| Formula | Space group | System | Method | Remark | Result |
|---|---|---|---|---|---|
| BeP₆N₁₂H₄ | Cmce | - | ML-r²SCAN | - | isochoric specific heat at 298 K 0.766 J/(g K) |
| CeWO₄Br | P2₁/c | - | ML-r2SCAN+U | - | distance to the next conduction band of its spin 0.00 eV |
| La₃Zn₂₂ | I4₁/amd | - | ML-r²SCAN | - | elastic constant (C33) 161 GPa |
| niobium nitride (100) (Fm3̄m) deposited on copper tantalum selenide (110) (P4̄3m) | - | - | ML-r2SCAN+rVV10 with HSE06 band edges | this method failed a lab check | hole barrier 1.59 eV |
| yttrium bromide | P6₃/m | 300 K | ML-r2SCAN+rVV10 | - | frequency below which heat is carried (90%) 112 cm-1 |
| Mg₂Pd₃Ga | Cmmm | - | ML-r²SCAN | - | least unscreened plasma energy over polarisations 6.42 eV |
| Mg6IrPt5 | P-3m1 | - | ML-r²SCAN | - | hydrostatic bulk modulus 137 GPa |
| Fm-3m NiO(100) on F-43m GaP(100) | - | - | ML-r2SCAN+rVV10 | - | interface dipole -0.77 eV |
| CsGaH₃ | P3̄m1 | - | ML-r²SCAN | - | electron mass (in the ab plane) 0.53 m_e |
| LaWMoSi₂C | Pmmm | - | ML-r²SCAN | - | density 8.29 g/cm³ |
| Zr4AlC4 | I4/m | - | ML-r²SCAN | - | states at Fermi level 0.243 per eV per atom |
| PbLaCrWO₆ | Pc | - | ML-r2SCAN+U | - | elastic constant (C11) 270 GPa |
| Ca₆NiPd₂ | P2₁/c | - | ML-r²SCAN | - | spin polarisation at Fermi level 2 % |
| BaSr₃GeN₄ | Cm | - | ML-r²SCAN | - | predicted least direct gap slope with log volume -2.55 eV |
| Li₃AlCrTe₇ | P2₁ | - | ML-r²SCAN | - | vibrational free energy (298 K) -42 meV/atom |
| Rh₃Si | P6₃/mmc | - | ML-DFT-LDA | - | magnetic moment 0.000 μB per atom |
| Li₂CdGeSe₄ | Pmn2₁ | - | ML-r²SCAN | - | largest shear d 10.0 pC/N |
| ZrMoGa₃ | P6₃/mmc | - | ML-r²SCAN | - | elastic constant (C12) 102 GPa |
| CaLaGe₃ | Fmmm | neutral Va_{Ge} center | ML-r²SCAN | - | change of the net moment by a vacancy -0.001 μB |
| Cd4TeS3 | Pmm2 | (100) surface, from the bulk band edges | ML-HSE | - | electron affinity 4.57 eV |
| Pb2Zn(CN)6 | P-3 | - | ML-r2SCAN+rVV10 shifted to the HSE06 gap | - | direct absorption at 589 nm 0.0 per μm |
| Pb₂IrF₈ | C2/m | - | ML-r²SCAN | - | magnetic moment 0.061 μB per atom |
| LaIn₄SnS₈ | R3m | - | ML-r2SCAN+rVV10 | - | width of hyperbolic range 0.001 eV |
| NaAlGa₂Br₄Cl₂ | P2₁/c | - | ML-r2SCAN+rVV10 | - | predicted band gap with spin-orbit coupling 3.74 eV |
| Zn₇NiO₈ | Cm | (110)-oriented surface | ML-r2SCAN+U | - | filled surface states above valence top 0.258 eV |
| Rb₂Sb₄S₇ | C2/c | - | ML-r2SCAN+SOC | - | valence spin splitting 0.00 meV |
| IrTa₃O₉ | P1̄ | - | ML-r²SCAN | - | birefringence 0.178 |
| Sr₄AlRuO₈ | Cmmm | - | ML-r2SCAN shifted to the HSE06 gap | - | direct absorption at 589 nm 0.0 per μm |
| Rb₂OSeBr₄ | Cmcm | - | ML-r2SCAN+SOC | - | r2SCAN gap with the coupling 2.55 eV |
| Ni₂GdAsO₆ | C2/c | - | ML-r²SCAN | - | r2SCAN gap without the coupling 2.24 eV |
| Ba₂NbAs₃ | C2/c | - | ML-r²SCAN | - | mean phonon frequency 128 cm-1 |
| Y₃MgWRh₄ | I4mm | - | ML-r²SCAN | - | rms Fermi velocity 3.19 ×10⁵ m/s |